Compound; Symmetry; Functional; Estimated E_g (with SOC) [eV]
TaAl₁₅Sb₁₂As₄; P1̄; ML-HSE; 0.91
Tl4ThS4; C2/m; ML-r²SCAN+rVV10; 1.71
Mn3VCo6SbPt; P4/mmm; ML-r²SCAN; 0.00
WSrSe₂S₂; P6̄m2; ML-HSE06+D3; 1.52
PdPt₁₅Zn₄; P4/mmm; ML-r²SCAN; 0.00
Hf₃ZrAl₂; P4/mmm; ML-r²SCAN; 0.00
Sr₄Ge₃Pt; Pnma; ML-r²SCAN; 0.00
MnFe2Co3Ga6; P2/m; ML-r²SCAN; 0.00
RbEuBeF₆; P2₁/m; ML-r²SCAN; 0.76
Ag₄GeH₁₀; I4/m; ML-r²SCAN; 0.49
Cs₂Mg₃S₄; Ibam; ML-r²SCAN+rVV10; 3.95
Na₂WBr₆; P4₂/mnm; ML-r²SCAN+rVV10; 0.64